Q: What does ML-r2SCAN+rVV10 give for Si–B–P–O glass (23.3 at.% Si, 5 at.% B, 5 at.% P and 66.7 at.% O) (remark: a learned potential made the glass)?
A: The volumetric mass density is 2.21 g cm⁻³.

Task: estimate the ML-r2SCAN result for Mn9Au2O13 (space group P2/m).
Answer: estimated electronic band gap 0.00 eV

Q: What does ML-r2SCAN give for Gd2HfO5 (space group Cmcm)?
A: The r2SCAN-calculated ε_inf is 3.73.

Task: estimate the ML-r2SCAN+rVV10 result for cubic rhodium(110) grown on tetragonal zirconium dihydride (101) (remark: this method failed a lab check).
Answer: work of separation 3.93 J/m2

Q: What does ML-r2SCAN give for a crystalline W3Pt gate electrode on amorphous alumina, with 2 interfacial O atoms per nm² (remark: a learned potential made the glass; this method failed a lab check)?
A: The metal gate effective work function is 4.55 eV.

Task: estimate the ML-r2SCAN result for Ac2Ge7Rh3 (space group C2/c).
Answer: Drude plasma frequency 2.71 eV

Q: What does ML-r2SCAN+U give for Ni2P2O7 (space group Pmm2)?
A: The effective mass of electrons is 14.7 m_0.

Task: estimate the ML-r2SCAN+rVV10 result for Cs4Ba2Na2Lu2MgBi6 (space group Cmc21) (temperature: 300).
Answer: mean κ_lat at 300 K with no phonon–isotope scattering (r2SCAN phonon BTE) 0.54 W m⁻¹ K⁻¹

Q: What does an ML model of a dielectric-dependent hybrid + spin-orbit coupling give for the potassium niobate/Bi0.5La0.5LuO3 heterojunction, pseudomorphic on KTaO3(001) (remark: this method failed a lab check)?
A: The VBO (KNbO3 relative to La0.5Bi0.5LuO3) is -1.01 eV.

Q: What does ML-r2SCAN give for a neutral missing N atom in YWN2 (space group Pnma) (N-rich growth conditions)?
A: The defect formation energy is 2.53 eV.

Task: estimate the ML-r2SCAN+rVV10 result for orthorhombic cobalt sulfarsenide (120) grown on cubic aluminum arsenide (111)A, lattice match 2 (remark: this method failed a lab check).
Answer: work of separation 1.32 J/m2

Task: estimate the ML-HSE06 result for substitutional C on the N site in Sr2ZnN2 (space group I4/mmm) (remark: further charges may be stable).
Answer: (0/1-) charge transition level above the VBM 1.04 eV